Machine-learning estimates, not calculations

When the complex formed by a Bi substitutional on Si and a vanadium substitutional on Si in 4H-SiC is calculated with surrogate HSE06, the binding energy of the complex for ($\mathrm{Bi_{Si}}$–$\mathrm{vanadium_{Si}}$)$^{0}$ from $\mathrm{Bi_{Si}}^{+1}$ + $\mathrm{vanadium_{Si}}^{-1}$ (positive = bound) is 0.66 eV.
We ran ML-estimated HSE06 on the complex formed by an Ag substitutional on Ga and a missing Ga atom in β-Ga$_2$O$_3$ and found that its binding energy of the complex for ($\mathrm{Ag_{Ga}}$–$\mathrm{V_{Ga}}$)$^{+2}$ from $\mathrm{Ag_{Ga}}^{+1}$ + $\mathrm{V_{Ga}}^{+1}$ (positive = bound) is 1.17 eV.
When the complex formed by a Sr substitutional on Ge and H in an interstitial position in tetragonal GeO$_2$ is calculated with ML-estimated HSE06, the binding energy of the complex for ($\mathrm{Sr_{Ge}}$–$\mathrm{H_{i}}$)$^{+1}$ from $\mathrm{Sr_{Ge}}^{0}$ + $\mathrm{H_{i}}^{+1}$ (positive = bound) is 0.82 eV.
We ran ML-estimated HSE06 on C on O's site next to Fe on Hf's site in monoclinic HfO2 [P21/c] and found that its binding energy of the complex for ($\mathrm{C_{O}}$–$\mathrm{Fe_{Hf}}$)$^{-4}$ from $\mathrm{C_{O}}^{-2}$ + $\mathrm{Fe_{Hf}}^{-2}$ (positive = bound) is -1.16 eV.
We ran ML-estimated HSE06 on Cd on Al's site next to Cl on N's site in wurtzite AlN [P63mc] and found that its binding energy of the complex for E$_F$ at the CBM (positive = bound) is 0.71 eV.
When the complex formed by a P substitutional on N and Cu in an interstitial position in GaN is calculated with surrogate HSE06, the binding energy of the complex for ($\mathrm{P_{N}}$–$\mathrm{Cu_{i}}$)$^{+2}$ from $\mathrm{P_{N}}^{0}$ + $\mathrm{Cu_{i}}^{+2}$ (positive = bound) is 0.32 eV.
We ran ML-predicted HSE06 on the complex formed by a F substitutional on O and a Li substitutional on Ti in rutile TiO$_2$ [P4$_2$/mnm] and found that its binding energy of the complex for E$_F$ at midgap (positive = bound) is 0.32 eV.
We ran estimated HSE06 on the complex formed by a Mo substitutional on Zn and an Y substitutional on Zn in sphalerite (ZnS) and found that its binding energy of the complex for E$_F$ at the CBM (positive = bound) is 0.44 eV.
When the complex formed by a substitutional N impurity and a substitutional Ti impurity in Ge is calculated with estimated HSE06, the binding energy of the complex for ($\mathrm{N_{Ge}}$–$\mathrm{Ti_{Ge}}$)$^{0}$ from $\mathrm{N_{Ge}}^{0}$ + $\mathrm{Ti_{Ge}}^{0}$ (positive = bound) is 0.87 eV.
When the complex formed by a Be substitutional on Mo and a Cl substitutional on S in molybdenite (MoS$_2$) [P6$_3$/mmc] is calculated with estimated HSE06, the binding energy of the complex for ($\mathrm{Be_{Mo}}$–$\mathrm{Cl_{S}}$)$^{-2}$ from $\mathrm{Be_{Mo}}^{-2}$ + $\mathrm{Cl_{S}}^{0}$ (positive = bound) is 1.69 eV.
When the complex formed by a Ba substitutional on B and a F substitutional on N in zinc-blende BN is calculated with ML-predicted HSE06, the binding energy of the complex for ($\mathrm{Ba_{B}}$–$\mathrm{F_{N}}$)$^{-1}$ from $\mathrm{Ba_{B}}^{-1}$ + $\mathrm{F_{N}}^{0}$ (positive = bound) is 2.92 eV.
When the complex formed by a La substitutional on Sr and a Zn substitutional on Sr in tetragonal SrTiO$_3$ is calculated with estimated HSE06, the binding energy of the complex for ($\mathrm{La_{Sr}}$–$\mathrm{Zn_{Sr}}$)$^{-1}$ from $\mathrm{La_{Sr}}^{+1}$ + $\mathrm{Zn_{Sr}}^{-2}$ (positive = bound) is -0.01 eV.